Estimates for ideal, clean interfaces

Within estimated r²SCAN+rVV10, tetragonal Mo3B2(100)/rhombohedral HgIn(01-12) is found to have a work of separation of 2.48 J/m².